Estimated by a model fitted to DFT

Compound; Theory; Remark; Ideal work of separation (W_sep) [J m-2]
WSi2 (110)/Li2S (111); ML-r²SCAN+rVV10; this method failed a lab check: work of separation; 0.7
Fd-3m YPt2(110) on I4mm BaSrTi2O6(100) [perovskite (110)]; ML-r²SCAN+rVV10; this method failed a lab check: work of separation; 1.9
TiAl (001)/SrGeTeO6 (11-20); ML-r²SCAN+rVV10; this method failed a lab check: work of separation; 5.2
VB2 (10-12)/Ir (110); ML-r²SCAN+rVV10; -; 5.3
monoclinic MoO2 (100)/Li2O (111); ML-r²SCAN+rVV10; this method failed a lab check: work of separation; 1.2
TiB (001)/Ta (110); ML-r²SCAN+rVV10; -; 4.9
WSi2 (101)/BaAg2 (112); ML-r²SCAN+rVV10; -; 2.1
Ti2O (0001)/SrZn2P2 (0001); ML-r²SCAN+rVV10; this method failed a lab check: work of separation; 2.8